Crystal  Space group  System  Theory  Result
MnGa2S4  C2/m  (11-2) surface  ML-RPBE  OH adsorption energy (RPBE) 0.45 eV
Cu5Rh6  I-43m  (110) surface  ML-RPBE  RPBE adsorption energy of N -0.16 eV
InRu<sub>3</sub>Hf<sub>2</sub>  P4/mmm  (112) surface  an ML model of the study of adsorption in HSE06+D4 (starting from r²SCAN's structures)  E<sub>ads</sub>(O) from HSE06+D4 -1.56 eV
Co<sub>15</sub>Si<sub>4</sub>  I-43d  (111) surface  ML-r2SCAN  DFT-r2SCAN adsorption energy of atomic sulfur -2.29 eV
Ga<sub>2</sub>InMn  I4/mmm  (112) surface  ML-r2SCAN  DFT-r2SCAN adsorption energy of atomic fluorine -0.80 eV
GaCu<sub>2</sub>Pd<sub>5</sub>  P4/mmm  (111) surface  ML-r2SCAN  E<sub>ads</sub> of OH (r2SCAN) 0.03 eV
PtIn  P63/mmc  (11-20) surface  ML-RPBE  CO adsorption energy (RPBE) -0.94 eV
GaRh<sub>2</sub>YSi  P4/nmm  (107) surface  ML-RPBE  RPBE adsorption energy of O -1.18 eV
In<sub>3</sub>B  Pnma  (010) surface  an ML model of the study of adsorption in HSE06 (starting from r²SCAN's structures)  adsorption energy E<sub>ads</sub> of O at the HSE06 level 0.45 eV
BaSb<sub>2</sub>Si  P4/mmm  (111) surface  ML-RPBE  RPBE adsorption energy of H 0.03 eV
Mo<sub>3</sub>PtO<sub>6</sub>  C2/m  (11-1) surface  an ML model of the study of adsorption in HSE06 (starting from r²SCAN+rVV10's structures)  adsorption energy E<sub>ads</sub> of S at the HSE06 level -0.88 eV
SnZnAg<sub>5</sub>  P4/mmm  (001) surface  ML-BEEF-vdW, on RPBE's structures  adsorption energy ΔE_O calculated with the BEEF-vdW functional 1.13 eV
Zn<sub>3</sub>Co<sub>4</sub>Si  Im-3m  (110) surface  an ML model of the study of adsorption in HSE06+D4 (starting from r²SCAN's structures)  E<sub>ads</sub>(H) from HSE06+D4 -0.92 eV
Th<sub>3</sub>NiSc<sub>2</sub>  P2<sub>1</sub>/m  (001) surface  ML-RPBE  RPBE adsorption energy of H -0.75 eV
ordered In<sub>0.125</sub>Al<sub>0.875</sub>As  F-43m  (110) surface  ML-RPBE  RPBE adsorption energy of H 0.70 eV
selenium monoxide  P1  (010) surface  an ML model of the study of adsorption in HSE06+D4 (starting from r²SCAN's structures)  E<sub>ads</sub> of NH<sub>3</sub> (HSE06+D4) -0.87 eV